Within an ML model of the study of adsorption in HSE06 (starting from r2SCAN's structures), the Pt₃BeS₄ (102) surface (P4₂/mmc) is found to have a N adsorption energy (HSE06) of 1.28 eV.